Surrogate-model predictions for materials that may not exist (not simulated directly):

BiCo6S2 (I4mm, tetragonal)
functional: ML-r²SCAN
electronic density of states at the Fermi level N(EF): 0.524 per eV per atom

MgPd3S4 (I4/mmm, tetragonal)
functional: ML-r²SCAN
electronic density of states at the Fermi level N(EF): 0.094 per eV per atom

Hf4NSSe2 (P2/m, monoclinic)
functional: ML-r²SCAN
electronic density of states at the Fermi level N(EF): 0.340 per eV per atom

O2Ra7Sn3 (Cmmm, orthorhombic)
functional: ML-r²SCAN
electronic density of states at the Fermi level N(EF): 0.190 per eV per atom

Au4CaSi2Y (P4/mmm, tetragonal)
functional: ML-r²SCAN
electronic density of states at the Fermi level N(EF): 0.310 per eV per atom

AsCFeTi (P-3m1, trigonal)
functional: ML-r²SCAN
electronic density of states at the Fermi level N(EF): 0.340 per eV per atom

P4Ru5Ti3 (Pm, monoclinic)
functional: ML-r²SCAN
electronic density of states at the Fermi level N(EF): 0.519 per eV per atom

Mg2SrY4Zn (R-3m, rhombohedral)
functional: ML-r²SCAN
electronic density of states at the Fermi level N(EF): 0.97 per eV per atom